{"compound": "a-(HfO2)0.795(Sc2O3)0.145(Nb2O5)0.06", "method": "ML-r²SCAN+rVV10", "remark": "a learned potential made the glass", "Young's modulus [GPa]": 141}